Surrogate-model predictions

Pm-3m LuMg(110) on Fm-3m Pt(111) / estimated r2SCAN+rVV10 / work of separation: 4.97 J/m²
cubic TaN(100)/cubic LuRh2(110) junction / estimated r2SCAN+rVV10 / work of separation: 3.2 J/m²
Pnnm CuSe2(010) on C2/c SrAl4O7(110) / estimated r2SCAN+rVV10 (remark: this method failed a lab check: work of separation) / work of separation: 0.66 J/m²
I41md NbAs(101) on Fd-3m Ge(111) / estimated r2SCAN+rVV10 (remark: this method failed a lab check: work of separation) / work of separation: 1.76 J/m²
cubic Rb2O(110)/orthorhombic LaGaO3(001) junction / estimated r2SCAN+rVV10 / work of separation: 0.94 J/m²
Cd(0001)/SrSnO3(001) interface / estimated r2SCAN+rVV10 (remark: this method failed a lab check: a work of adhesion's change between two substrates) / work of separation: 0.91 J/m²
cubic TmAu(110)/orthorhombic LaYO3(001) junction / estimated r2SCAN+rVV10 (remark: this method failed a lab check: work of separation) / work of separation: 1.94 J/m²
fcc Pb(100)/cubic TiC(100) junction / estimated r2SCAN+rVV10 / work of separation: 1.21 J/m²
tetragonal Nb3Si2(110)/delafossite PtCoO2(0001) junction / estimated r2SCAN+rVV10 / work of separation: 6.88 J/m²
I-42d CuAlS2(110) on F-43m ErAuSn(110) / estimated r2SCAN+rVV10 / work of separation: 1.32 J/m²
Cd(0001)/Hf-terminated SrHfO3(101) interface / estimated r2SCAN+rVV10 (remark: this method failed a lab check: a work of adhesion's change between two substrates) / work of separation: 0.69 J/m²
cubic Cu3Au(111)/orthorhombic BaSi2O5(100) junction / estimated r2SCAN+rVV10 (remark: this method failed a lab check: work of separation) / work of separation: 0.37 J/m²
hexagonal LaZn5(0001)/cubic HfRu(100) junction / estimated r2SCAN+rVV10 / work of separation: 3.73 J/m²
rhombohedral BaNiF6(10-10)/scheelite-type CaZnF4(112) junction / estimated r2SCAN+rVV10 / work of separation: 0.62 J/m²
trigonal Ta2C(10-10)/orthorhombic TlF(100) junction / estimated r2SCAN+rVV10 (remark: this method failed a lab check: work of separation) / work of separation: 1 J/m²
cubic MgAu(111)/tetragonal LaOCl(001) junction / estimated r2SCAN+rVV10 (remark: this method failed a lab check: work of separation) / work of separation: 0.44 J/m²
hexagonal Mg(0001)/cubic ScF3(110) junction / estimated r2SCAN+rVV10 (remark: this method failed a lab check: work of separation) / work of separation: 0.46 J/m²
Pm-3m MgAu(110) on F-43m BeSe(110) / estimated r2SCAN+rVV10 (remark: this method failed a lab check: work of separation) / work of separation: 0.54 J/m²
TiAl(101) on Ni2Si(100) (Co2Si structure) / estimated r2SCAN+rVV10 (remark: this method has passed no lab check, and failed one on pairs that react) / work of separation: 3.71 J/m²
Cu(001)/Al-terminated Nb2AlC(0001) interface / estimated r2SCAN+rVV10 (remark: this method has passed no lab check, and failed one on pairs that react) / work of separation: 3.66 J/m²
cubic VH2(110)/orthorhombic Sr3GeO(100) junction / estimated r2SCAN+rVV10 (remark: this method failed a lab check: work of separation) / work of separation: 1.16 J/m²
cubic ScAl3(111)/delafossite PtCoO2(0001) junction / estimated r2SCAN+rVV10 / work of separation: 6.77 J/m²
fcc Au(100)/bcc Li(110) junction / estimated r2SCAN+rVV10 / work of separation: 3.02 J/m²
tetragonal Ga2Te5(100)/trigonal CaI2(0001) junction / estimated r2SCAN+rVV10 / work of separation: 0.17 J/m²
Fd-3m C(111) on P-4m2 HgCdTe2(100) [zincblende (110)] / estimated r2SCAN+rVV10 / work of separation: 1.39 J/m²
hexagonal SrAg5(10-10)/zircon-type TaBO4(110) junction / estimated r2SCAN+rVV10 (remark: this method failed a lab check: work of separation) / work of separation: 1.21 J/m²
orthorhombic SrBi2Ta2O9(100)/tetragonal BaCu2O2(001) junction / estimated r2SCAN+rVV10 / work of separation: 1.41 J/m²
C15 LuIr2(111)/InSe(0001) [P6_3/mmc] junction / estimated r2SCAN+rVV10 (remark: this method failed a lab check: work of separation) / work of separation: 1.62 J/m²
hexagonal Mg(0001)/grossite CaAl4O7(110) junction / estimated r2SCAN+rVV10 (remark: this method failed a lab check: work of separation) / work of separation: 1.37 J/m²
Fm-3m CdF2(111) on R-3m NaTmS2(0001) / estimated r2SCAN+rVV10 / work of separation: 0.76 J/m²
P4/mmm MnAl(001) on P-3m1 Sc2C(0001) / estimated r2SCAN+rVV10 / work of separation: 2.85 J/m²
P-421c Pd4Se(100) on Pnma Pd3B(001) / estimated r2SCAN+rVV10 / work of separation: 3.3 J/m²